Estimates from a network trained on simulations for real and hypothetical materials (not calculations):

tricalcium tungstate (space group R-3), hydrogen interstitial by ML-DD-RSH-CAM (remark: further charges may be stable) -> trap level Et − Ev (1+/0) 4.8 eV
WSe2 monolayer channel with a Nd0.8Ti0.2O1.6 dielectric by ML-r2SCAN with hybrid band edges (remark: a learned potential made the glass; this method failed a lab check; 4f levels left out) -> ΔEc (insulator minus the semiconductor) 2.7 eV
ZnS0.25Te0.75/AlAs on InP(001) by ML-HSE06+SOC (remark: this method failed a lab check) -> valence band offset (first layer relative to the second layer) 0.2 eV
CuFeSnS4 (space group I-4) by ML-r²SCAN -> predicted bandgap 0.7 eV
Mg2Pt2Ga3 (space group C2/m) by ML-r²SCAN -> plasma energy 5.5 eV
LiCu2Bi9 (space group P3m1), neutral bismuth vacancy defect, Bi-rich by ML-r2SCAN+rVV10 -> E_form 0.4 eV
Al2(CN2)3(001) surface (space group C2) by ML-r²SCAN -> surface energy σ 0.7 J/m^2
TlGaO3 (space group Pnma) by ML-HSE06 -> predicted bandgap 1.6 eV
lead metasilicate (space group C2/c), neutral oxygen vacancy defect, O-rich by ML-r2SCAN0 -> E_form 5.1 eV
K2Se4O13 (space group P-1) by ML-DD-r2SCANH with spin-orbit coupling -> predicted bandgap 7.3 eV
tin (space group I41/amd), isolated Si solute atom by ML-r²SCAN -> solution energy relative to the elemental solute 0.9 eV
BiSbTe3 (space group R3m), bismuth-site lead by ML-HSE06 (remark: further charges may be stable) -> trap level Et − Ev (0/1−) 0.0 eV